Wherever a method is named below, the value is a machine-learned estimate of what it would give, not a calculation or measurement. Some random noise has been added.

For the 1NN complex of one Zr atom in an interstitial position with interstitial Na in zinc-blende AlAs, the pair binding energy (neutral charge states, negative if unbound) expected from surrogate HSE06 is 1.04 eV.
The interfacial dopant segregation energy obtained with surrogate r2SCAN for P on a host lattice site at the interface of Ge(001) with an overlayer of Ni2Ga3 (remark: an idealized interface) is about -0.8 eV.
The segregation energy (minimum dopant energy over interface sites minus its energy within the semiconductor) obtained with surrogate r2SCAN for the Bi_Ge substitutional defect at the boundary between Ge(001) and a film of Ni2B (remark: an idealized interface) is -2.0 eV.
This section concerns the first-neighbour pair formed by one H atom in place of a host O atom and an interstitial Pt atom in GeO2 (P42/mnm), whose neutral complex binding energy in surrogate HSE06 is 4.85 eV.
For the CuAu(101)/cuprite-type Cu2O(111) boundary decorated with Cl at 10.8 atoms per nm² (remark: this method failed a lab check: a work of adhesion's change between two substrates), surrogate r2SCAN+rVV10 gives the relaxed separation work (lower of the values for leaving the impurity on the film or on the substrate) as 1.4 J/m2.
